{"formula": "Rb₅SiSb₃(101) surface", "sg": "No. 62", "case": "from the bulk band edges", "xc": "ML-r²SCAN+rVV10", "ionization potential (IP) [eV]": 2.54}
{"formula": "LiSr3As2H", "sg": "Pnma", "xc": "ML-r²SCAN", "hole effective mass m_h* [m_0]": 0.92}
{"formula": "a-SiO₂/a-HfO₂ heterostructure with a ternary oxide interlayer of 50 cation% La and 50 cation% Sc", "xc": "ML-r²SCAN", "remark": "a learned potential made the glass; this method failed a lab check; the HfO2 is largely crystalline", "threshold voltage shift ΔV_th [V]": -0.418}
{"formula": "solid solution of nitrogen in titanium at a temperature of 750 K", "xc": "ML-r²SCAN", "free energy of solute segregation to grain boundaries [eV]": -0.05}